formula	space group	system	theory	formation energy [eV]
monoclinic Cs4 Cu1 O3 Rb1	C2/m, No. 12	v$_{\mathrm{Cs}}$[0] defect, μ_Cs at the Cs-rich limit	ML-r²SCAN	1.5